Learned estimates of DFT results.

When the (101) facet of Ba₄Ta₂₅O₄₀ (space group P2/m) is calculated with ML-r²SCAN, the meta-GGA (r2SCAN) adsorption energy for *H is -1.03 eV.
When Ti₆BeV₄ZnN₁₂ (space group P3̄m1) is calculated with ML-r²SCAN, the unscreened plasma frequency is 2.38 eV.
When melt-quenched amorphous zinc gallium indium oxide (Zn₀.₃₇Ga₀.₃₅In₀.₂₈O₁.₃₁₅) is calculated with ML-r²SCAN+rVV10 (remark: a learned potential made the glass), the ρ is 5.86 g/cm^3.
When HfMgNi₃B₂O₁₁ (space group C2/c) is calculated with ML-r²SCAN+U, the estimated band-gap energy is 0.50 eV.
We ran ML-r²SCAN on YMg₂Cu₄ (space group I4/mmm) and found that its incompressibility is 84 GPa.
When Al3ThN3F2 (space group I4mm) is calculated with ML-r²SCAN, the estimated band-gap energy is 0.00 eV.
We ran ML-r²SCAN on ScZr₂NbC₂N₂ (space group R3̄m) and found that its incompressibility is 252 GPa.
We ran ML-r²SCAN on a learned potential's paths on ruthenium vacancy hopping in Ta₂Ru₆C (space group Fm3̄m) (path: the easiest) and found that its migration barrier is 2.55 eV.
We ran ML-r²SCAN+rVV10 on Pna21 BiInO3(100) on P-4m2 HgCdTe2(100) [zincblende (110)] (remark: this method failed a lab check) and found that its work of separation (WoS) is 0.61 J/m².
When the (110) facet of AgBIF₄ (space group C2/m) is calculated with ML-r²SCAN+rVV10, the surface energy σ is 0.24 J/m².
When the V(Li) defect in lithium tetrachlorogallate (LiGaCl₄) (space group P4̄2c) is calculated with ML-r²SCAN with HSE06 band edges (remark: further charges may be stable), the (0/-1) thermodynamic transition level above the valence band edge is 1.91 eV.
We ran ML-r²SCAN with HSE06's shift on melt-quenched amorphous In–Se–S (46 at.% In, 46 at.% Se and 8 at.% S) (remark: a learned potential made the glass; this method failed a lab check) and found that its estimated E_g (Tauc) is 1.03 eV.